compound; space group; case; theory; remark; defect's deepest level, from the nearer band edge [eV]
Zr3Er4O12; P-1; antisite oxygen on the zirconium sublattice (O_Zr); ML-r²SCAN, against HSE06's band edges; 4f levels left out; 2.4
tin(IV) sulfide; P63mc; aluminum dopant on a tin site (Al_Sn); ML-r²SCAN+rVV10, against HSE06's band edges; -; 0.7
SnHfO4; Cmmm; tellurium dopant on a tin site (Te_Sn); ML-r²SCAN, against HSE06's band edges; -; 1.4
Al2AsP; I-42d; hydrogen interstitial (H_i); ML-r²SCAN, against HSE06's band edges; -; 0.9
CdAg2SiTe2Se2; C2; copper interstitial (Cu_i); ML-r²SCAN+rVV10, against HSE06's band edges; -; 0.22
LaTaO4; I41/amd; Na on La's site; ML-r²SCAN, against HSE06's band edges; -; 1.5
Ta7InO19; P-6c2; boron interstitial (B_i); ML-r²SCAN, against HSE06's band edges; -; 0.5
Cd3Mg2Se5; I-4m2; sodium dopant on a cadmium site (Na_Cd); ML-r²SCAN+rVV10, against HSE06's band edges; -; 0.5
Cd2Tl6Br3Cl7; Cm; oxygen dopant on a chlorine site (O_Cl); ML-r²SCAN+rVV10, against HSE06's band edges; -; 0.8
silver indium molybdate; P2/c; nitrogen dopant on an oxygen site (N_O); ML-r²SCAN, against HSE06's band edges; -; 0.8
titanium(IV) nitride; Pnma; magnesium dopant on a titanium site (Mg_Ti); ML-r²SCAN, against HSE06's band edges; -; 0.30
SnZn2GeN4; Pmn21; polonium dopant on a nitrogen site (Po_N); ML-r²SCAN, against HSE06's band edges; -; 0.41
Al2ScAs3; Cmc21; beryllium dopant on an aluminum site (Be_Al); ML-r²SCAN, against HSE06's band edges; -; 0.22
AlTlRbCsS4; C2/c; magnesium dopant on an aluminum site (Mg_Al); ML-r²SCAN, against HSE06's band edges; -; 1.2
Ba3VSe5; Pnma; K on Ba's site; ML-r²SCAN, against HSE06's band edges; -; 0.40
AlInP2; P-4m2; hydrogen interstitial (H_i); ML-r²SCAN, against HSE06's band edges; -; 1.0
ZnCdTe2; I-42d; bismuth dopant on a tellurium site (Bi_Te); ML-r²SCAN+rVV10, against HSE06's band edges; -; 0.7
In2GeSe; I-42d; copper dopant on an indium site (Cu_In); ML-r²SCAN+rVV10, against HSE06's band edges; -; 0.18
In2ZnGeN4; I-42m; gallium dopant on a germanium site (Ga_Ge); ML-r²SCAN, against HSE06's band edges; -; 0.29
Cr2Si4O11; P-1; interstitial H; ML-r²SCAN+rVV10, against HSE06's band edges; -; 1.8
Cd2MgCs2Te4; Ibam; indium dopant on a cadmium site (In_Cd); ML-r²SCAN+rVV10, against HSE06's band edges; -; 0.9
Y2ScBi9O18; P63; Sn on Bi's site; ML-r²SCAN, against HSE06's band edges; -; 1.4
GaN4PZn2; I-4; K on the Zn site; ML-r²SCAN, against HSE06's band edges; -; 1.2
SnBeCuNaS4; I-4; ruthenium dopant on a copper site (Ru_Cu); ML-r²SCAN, against HSE06's band edges; -; 1.0